Machine-learning estimates, not calculations

crystal; functional; remark; interface separation energy [J/m²]
Ti₅Al₂C₃(0001) grown on Ti₆O(0001); ML-predicted r2SCAN+rVV10; -; 4.54
NbGa₃(101) grown on Ni(111); ML-predicted r2SCAN+rVV10; -; 3.59
Co₂Si(100) grown on RbBr(110); ML-predicted r2SCAN+rVV10; this method failed a lab check: work of separation; 0.82
I4/mmm WSi2(110) on P-6m2 MoC(11-20); ML-predicted r2SCAN+rVV10; -; 3.8